Surrogate-model predictions

We ran ML-predicted r²SCAN+rVV10 on A15 Nb3Au(110) on FeB-type ZrGe(010) and found that its work of separation is 4.2 J/m².
When Pm-3n V3Sb(111) on P63/mmc TlInS2(0001) is calculated with ML-predicted r²SCAN+rVV10 (remark: this method failed a lab check: work of separation), the work of separation is 1.4 J/m².
We ran ML-predicted r²SCAN+rVV10 on F-43m AlSb(110) on Pnnm CaCl2(100) and found that its work of separation is 0.8 J/m².
When Y(0001) on a B-terminated Mo2B(001) substrate is calculated with ML-predicted r²SCAN+rVV10 (remark: this method has passed no lab check, and failed one on pairs that react), the work of separation is 3.5 J/m².
When orthorhombic V6Si5(011) on rhombohedral Sb(0001) is calculated with ML-predicted r²SCAN+rVV10, the work of separation is 1.5 J/m².
When P-6m2 NbN(10-10) on Fm-3m NiSi2(110) is calculated with ML-predicted r²SCAN+rVV10, the work of separation is 1.6 J/m².
When Immm V3B4(110) on Fd-3m Ge(100) is calculated with ML-predicted r²SCAN+rVV10 (remark: this method failed a lab check: work of separation), the work of separation is 2.5 J/m².
When hexagonal AlN(10-10) on trigonal Li2ZrF6(10-11) is calculated with ML-predicted r²SCAN+rVV10, the work of separation is 1.1 J/m².
We ran ML-predicted r²SCAN+rVV10 on R-3m CuRhO2(01-12) on Fddd SrN6(001) and found that its work of separation is 1.3 J/m².
We ran ML-predicted r²SCAN+rVV10 on tetragonal MoO2(001) on rhombohedral HgIn(01-12) and found that its work of separation is 1.1 J/m².
We ran ML-predicted r²SCAN+rVV10 on face-centered cubic Ni(111) on zircon GdVO4(100) (remark: this method failed a lab check: work of separation) and found that its work of separation is 1.1 J/m².
When tetragonal Sn(110) on ReO3-type ScF3(100) is calculated with ML-predicted r²SCAN+rVV10 (remark: this method failed a lab check: work of separation), the work of separation is 0.4 J/m².